Formula	Symmetry	System	Theory	Remark	Result
cubic TiN(100) on hexagonal InN(0001)A	-	-	ML-r²SCAN+rVV10 with HSE06 band edges	this method failed a lab check	Schottky barrier to the valence band 1.4 eV
LaSb3O9	Pnma	at 300 K	ML-r2SCAN meta-GGA	-	median phonon mean free path for heat conduction 43 nm
Rh7Co14FeCr10	P4mm, No. 99	-	ML-r2SCAN meta-GGA	-	solar absorptance of an opaque sample 34 %
CaIr4La8	R-3m, No. 166	-	ML-r2SCAN meta-GGA	-	ε″ (interband, 1.25 eV) 25
SrBr2	P-3m1, No. 164	-	ML-r²SCAN+rVV10 and r²SCAN	-	largest ωLO among the polar modes 192 cm⁻¹
melt-quenched amorphous Fe74Cr15Nb8Si3	-	-	ML-r2SCAN meta-GGA	a learned potential made the glass	mean coordination number ⟨r⟩ 13
GaNbLaB	P-3m1, No. 164	-	ML-r2SCAN meta-GGA	-	reflectivity at the dip 47 %
InCrSc2	P4/mmm, No. 123	-	ML-r2SCAN meta-GGA	-	12 component of the elastic stiffness tensor in Voigt notation 42 GPa